Surrogate-model predictions

I41md NbP(103) on P63/mmc La(0001) by surrogate r²SCAN+rVV10 => work of separation 2.93 J/m²
P4/nmm Bi2OS2(001) on P42/mnm TiO2(100) by surrogate r²SCAN+rVV10 => work of separation 0.37 J/m²